Estimated by a model fitted to DFT

[ML-estimated r²SCAN+rVV10] I41/a SrMoO4(001) on P-31m BaSb2O6(10-12): separation work = 1.06 J m-2
[ML-estimated r²SCAN+rVV10] tetragonal Ni₃P(110)/β′-TaRu(101) interface: separation work = 3.85 J m-2
[ML-estimated r²SCAN+rVV10] α-Ti₃AlC₂(0001)/cubic YB₁₂(100) interface: separation work = 4.91 J m-2
[ML-estimated r²SCAN+rVV10] hexagonal Ti₂GaC(0001)/γ′-Cu₃Al(001) interface: separation work = 4.1 J m-2
[ML-estimated r²SCAN+rVV10] B2 HoRh(110)/hexagonal TaS₂(0001) interface: separation work = 2.23 J m-2
[ML-estimated r²SCAN+rVV10] fcc Au(110)/tetragonal HfSiS(001) interface: separation work = 0.87 J m-2
[ML-estimated r²SCAN+rVV10] α-CdP₂(100)/kesterite Cu₂ZnSnS₄(100) interface: separation work = 0.68 J m-2
[ML-estimated r²SCAN+rVV10] tetragonal NbAs(001)/rock-salt ThP(100) interface: separation work = 2.8 J m-2
[ML-estimated r²SCAN+rVV10] P6/mmm ThNi2(10-10) on Fm-3m Li2Te(110) (remark: this method failed a lab check: work of separation): separation work = 1.29 J m-2
[ML-estimated r²SCAN+rVV10] orthorhombic HfSi(210)/scheelite-type CaZnF₄(001) interface (remark: this method failed a lab check: work of separation): separation work = 1.31 J m-2
[ML-estimated r²SCAN+rVV10] orthorhombic LiB₃O₅(100)/cubic Li₂Se(110) interface: separation work = 0.66 J m-2
[ML-estimated r²SCAN+rVV10] cubic LiZn(110)/cubic ScB₁₂(110) interface: separation work = 3.09 J m-2
[ML-estimated r²SCAN+rVV10] cubic BaNbO₃(100)/cubic SrZrO₃(100) interface (remark: this method failed a lab check: work of separation): separation work = 3.03 J m-2
[ML-estimated r²SCAN+rVV10] Ta(110)–KTaO₃(110) (cubic perovskite structure) interface (remark: this method failed a lab check: a work of adhesion's change between two substrates): ideal work of separation (W_sep) = 1.86 J m-2
[ML-estimated r²SCAN+rVV10] Fd-3m LaRh2(111) on R-3m B6O(0001) (remark: this method failed a lab check: work of separation): separation work = 4 J m-2
[ML-estimated r²SCAN+rVV10] R-3m Bi(0001) on Fddd TiGe2(001): separation work = 0.75 J m-2
[ML-estimated r²SCAN+rVV10] I4/mmm Rb2CaH4(001) on Fm-3m RbF(100): separation work = 0.16 J m-2
[ML-estimated r²SCAN+rVV10] Pm-3n W(100) on Pm-3m ScRh3(100): separation work = 5.83 J m-2
[ML-estimated r²SCAN+rVV10] monoclinic ZrSe₃(001)/cubic Si(110) interface: separation work = 1.51 J m-2
[ML-estimated r²SCAN+rVV10] P63/mmc AuSn(10-11) on Pm-3m BaZrO3(100) (remark: this method failed a lab check: work of separation): separation work = 0.91 J m-2
[ML-estimated r²SCAN+rVV10] MAX-phase Zr₂InN(10-10)/hexagonal TaSi₂(10-10) interface: separation work = 2.77 J m-2
[ML-estimated r²SCAN+rVV10] monoclinic CoGe(110)/hexagonal Zr(10-11) interface: separation work = 4.53 J m-2
[ML-estimated r²SCAN+rVV10] CoAl(110)–LiTaO₃(10−10) (lithium niobate structure) interface (remark: this method failed a lab check: a work of adhesion's change between two substrates): ideal work of separation (W_sep) = 1.35 J m-2
[ML-estimated r²SCAN+rVV10] tetragonal CdZnTe₂(112) [zincblende (110)]/monoclinic Zn₂V₂O₇(110) interface: separation work = 0.39 J m-2